{"compound": "LaWS4Br", "space_group": "C2/m", "method": "ML-r2SCAN + spin-orbit coupling", "VB spin splitting [meV]": 0.00}
{"compound": "Ge7H7SO", "space_group": "P21/c", "method": "ML-r2SCAN + spin-orbit coupling", "VB spin splitting [meV]": 0.00}
{"compound": "BaB4O6F2", "space_group": "Cc", "method": "ML-r2SCAN + spin-orbit coupling", "VB spin splitting [meV]": 0.47}
{"compound": "Cs3SnFe2F9 (cesium tin iron fluoride)", "space_group": "P-3m1", "method": "ML-r2SCAN + spin-orbit coupling", "VB spin splitting [meV]": 0.00}
{"compound": "Rb2TlSbCl6", "space_group": "R3", "method": "ML-r2SCAN + spin-orbit coupling", "VB spin splitting [meV]": 2.80}
{"compound": "Sr5GeTe2As6", "space_group": "P21", "method": "ML-r2SCAN + spin-orbit coupling", "VB spin splitting [meV]": 9.85}
{"compound": "RbNaReH9 (rubidium sodium rhenium hydride)", "space_group": "Pnma", "method": "ML-r2SCAN + spin-orbit coupling", "VB spin splitting [meV]": 0.00}
{"compound": "RbV2AsO8", "space_group": "P-3", "method": "ML-r2SCAN + spin-orbit coupling", "VB spin splitting [meV]": 0.00}
{"compound": "Na3Bi2(BO3)3", "space_group": "Imma", "method": "ML-r2SCAN + spin-orbit coupling", "VB spin splitting [meV]": 0.00}
{"compound": "NaCdIrCl6", "space_group": "P-31c", "method": "ML-r2SCAN + spin-orbit coupling", "VB spin splitting [meV]": 0.00}
{"compound": "C14H14Cl2HgN2O", "space_group": "P-1", "method": "ML-r2SCAN + spin-orbit coupling", "VB spin splitting [meV]": 0.00}
{"compound": "FrCd(OCN)3", "space_group": "Pnma", "method": "ML-r2SCAN + spin-orbit coupling", "VB spin splitting [meV]": 0.00}
{"compound": "C10H4Br4N2O2", "space_group": "C2/c", "method": "ML-r2SCAN + spin-orbit coupling", "VB spin splitting [meV]": 0.00}
{"compound": "LiTlHTaO3", "space_group": "C2", "method": "ML-r2SCAN + spin-orbit coupling", "VB spin splitting [meV]": 7.72}
{"compound": "KLiGa2Cl4", "space_group": "P3m1", "method": "ML-r2SCAN + spin-orbit coupling", "VB spin splitting [meV]": 0.38}
{"compound": "KNaRuOsO6", "space_group": "P63mc", "method": "ML-r2SCAN + spin-orbit coupling", "VB spin splitting [meV]": 0.76}
{"compound": "In2SnBr8 (indium tin bromide)", "space_group": "C2/m", "method": "ML-r2SCAN + spin-orbit coupling", "VB spin splitting [meV]": 0.00}
{"compound": "Sn24H34Se2O10", "space_group": "P-1", "method": "ML-r2SCAN + spin-orbit coupling", "VB spin splitting [meV]": 0.00}
{"compound": "Sr2Zn2Si2P3Pd2S9", "space_group": "P212121", "method": "ML-r2SCAN + spin-orbit coupling", "VB spin splitting [meV]": 0.55}
{"compound": "SrMgGeS4", "space_group": "P21/m", "method": "ML-r2SCAN + spin-orbit coupling", "VB spin splitting [meV]": 0.00}
{"compound": "C16H24MgN8O8", "space_group": "P-1", "method": "ML-r2SCAN + spin-orbit coupling", "VB spin splitting [meV]": 0.00}
{"compound": "SrCaSeS", "space_group": "Pmm2", "method": "ML-r2SCAN + spin-orbit coupling", "VB spin splitting [meV]": 0.00}
{"compound": "Cs4NiP2S8", "space_group": "P-1", "method": "ML-r2SCAN + spin-orbit coupling", "VB spin splitting [meV]": 0.00}
{"compound": "BaSrTe2", "space_group": "R-3m", "method": "ML-r2SCAN + spin-orbit coupling", "VB spin splitting [meV]": 0.00}
{"compound": "BaSiSe3", "space_group": "P21/c", "method": "ML-r2SCAN + spin-orbit coupling", "VB spin splitting [meV]": 0.00}
{"compound": "Sr2InBiO6 (strontium indium bismuth oxide)", "space_group": "P21/c", "method": "ML-r2SCAN + spin-orbit coupling", "VB spin splitting [meV]": 0.00}
{"compound": "C18H10Zn2N4O12", "space_group": "C2/m", "method": "ML-r2SCAN + spin-orbit coupling", "VB spin splitting [meV]": 0.00}
{"compound": "RaLi3Sc2B3F20", "space_group": "I41/a", "method": "ML-r2SCAN + spin-orbit coupling", "VB spin splitting [meV]": 0.00}
{"compound": "Li6CaCu4B4O14", "space_group": "R-3", "method": "ML-r2SCAN + spin-orbit coupling", "VB spin splitting [meV]": 0.00}
{"compound": "YBr2Cl", "space_group": "C2/m", "method": "ML-r2SCAN + spin-orbit coupling", "VB spin splitting [meV]": 0.00}
{"compound": "CsSnGaO3", "space_group": "P213", "method": "ML-r2SCAN + spin-orbit coupling", "VB spin splitting [meV]": 2.34}
{"compound": "Cs9PTe3", "space_group": "Cmc21", "method": "ML-r2SCAN + spin-orbit coupling", "VB spin splitting [meV]": 0.62}